These calculated values have been blurred a little, so none is exact.

In this work, the metastable transition level above valence band (0/-1) for the chlorine–carbon complex (Cl_O–C_Al) in corundum (aluminium oxide) (remark: C_Al–Cl_O can rearrange into a lower defect) at the approximate HSE06 level is 5.20 eV.
With exchange and correlation described by approximate HSE06, the energy relative to the main interface site (in place of Ge, in the second atomic layer of Ge) for Se_Ge at the GaAs/Ge(001) heterointerface (sheet concentration of 1.55×10¹⁴ atoms/cm²) is about 0.0 eV.
Our approximate HSE06 estimate of the transition level below conduction band (0/-2) for the silicon–silicon complex (Si_Al–Si_Al) in wurtzite aluminium nitride (remark: at or just beyond a band edge in HSE06) is -0.35 eV.
[approximate HSE06] The segregation energy (from the interior of Si) for As in place of Si at the interface of GaP on Si(001) (1.69×10¹⁴ per cm²) is about -0.1 eV.
With approximate r²SCAN, the binding energy (positive if they attract) (Ga_Zr(0) + Mg_Zr(0) → Ga_Zr–Mg_Zr(0)) for the magnesium–gallium complex (Mg_Zr–Ga_Zr) in monoclinic zirconium oxide (remark: the host may rearrange around Ga_Zr–Mg_Zr(0)) is 0.92 eV.
Going by approximate HSE06 + SOC, the electron barrier from the first layer into the second for the In₀.₈₁₂₅Al₀.₁₈₇₅P/InP heterojunction on InP(110) should be -0.29 eV.
